crystal, theory, remark, predicted Tauc gap [eV]
amorphous Sb31As3Te41Se25, ML-r2SCAN with HSE06's shift, a learned potential made the glass; this method failed a lab check, 0.8